C13H9ClMg2O6 (#2) by ML-r²SCAN+rVV10 → estimated band gap E_g 3.51 eV
amorphous Sn31Ga8Se61 by ML-r²SCAN+rVV10 (remark: a learned potential made the glass) → per-atom formation energy -0.34 eV per atom
Al4Hf15S6N5 (#71) by ML-r²SCAN → electrical resistivity at 300 K 67 μΩ-cm
Si0.0625Ge0.90625Sn0.03125/SiGe (Ge content 34.375%) interface on Si(001) by ML-HSE06+SOC (remark: this method failed a lab check) → conduction band discontinuity ΔE_c (positive if higher in Si0.65625Ge0.34375) -0.23 eV
NbTaSb2C4 (#200) by ML-r²SCAN, quasi-harmonic to first order → mean linear thermal expansion coefficient at 300 K from r2SCAN 6.8 10⁻⁶/K
IrTiSc (#189) by ML-r²SCAN → shear modulus 36.2 GPa
amorphous Si86Ti8Al6 oxide by ML-r²SCAN (remark: a learned potential made the glass) → ΔE_form -2.94 eV per atom
Zn2CaSbAs (#8) by ML-r²SCAN and r²SCAN+rVV10 → ε_inf 12.8
Rh12Gd2P7 (#174) by ML-r²SCAN → estimated band gap E_g 0.00 eV
SnTiB2Se6 (#148), pair of Sn_Ti and Ti_Sn antisite defects, charge: 0 by ML-r²SCAN+rVV10 → close anti-site pair energy 1.28 eV
Cu3Sn(100)/Ba2ZnO3(001) junction by ML-r²SCAN+rVV10 (remark: this method failed a lab check) → work of separation 0.96 J m⁻²
AlZnRh2(102) slab (#123) by ML-r²SCAN → OH adsorption energy (r2SCAN) -0.63 eV